Estimates for ideal, clean interfaces

Crystal	Method	Remark	Interfacial work of separation [J/m^2]
tetragonal pentatantalum trisilicide (110) on tetragonal zirconia (100)	surrogate r2SCAN+rVV10	this method failed a lab check: work of separation	2.44
tetragonal calcium tungstate (001) on rhombohedral ferric oxide (01-12)	surrogate r2SCAN+rVV10	-	1.5
cubic ScAuSn (110) on cubic lithium bromide (110)	surrogate r2SCAN+rVV10	-	0.65
rhombohedral antimony triiodide (0001) on cubic zinc sulfide (111)A	surrogate r2SCAN+rVV10	-	0.5
tetragonal indium (001) on monoclinic zirconia (110)	surrogate r2SCAN+rVV10	this method failed a lab check: work of separation	0.74
cubic cobalt (110) on cubic YbIn (110)	surrogate r2SCAN+rVV10	-	2.43
cubic hafnium nitride (100) on orthorhombic strontium indate (001)	surrogate r2SCAN+rVV10	this method failed a lab check: work of separation	2.8
cubic niobium monoxide (100) on cubic Co₂MnGa (110)	surrogate r2SCAN+rVV10	-	4.07
sodium (110)–zirconium monosilicide (111) interface	surrogate r2SCAN+rVV10	this method has passed no lab check, and failed one on pairs that react	1.09
cubic LaMg (100) on cubic lanthanum dihydride (110)	surrogate r2SCAN+rVV10	-	1.4
P4/mmm FePt(101) on Pmc21 InGaN2(100) [wurtzite (11-20)]	surrogate r2SCAN+rVV10	this method failed a lab check: work of separation	1.85
cubic platinum (111) on rhombohedral bismuth (01-12)	surrogate r2SCAN+rVV10	-	2.42
hexagonal tungsten carbide (11-20) on rhombohedral nickel carbide (01-12)	surrogate r2SCAN+rVV10	-	4.57
tetragonal protactinium (101) on trigonal ditantalum nitride (10-10)	surrogate r2SCAN+rVV10	-	4.62
cadmium (0001)–Co-terminated cobalt monosilicide (111) interface	surrogate r2SCAN+rVV10	this method has passed no lab check, and failed one on pairs that react	1.66
rhombohedral NaInS₂ (10-14) on cubic beryllium sulfide (100)	surrogate r2SCAN+rVV10	-	0.7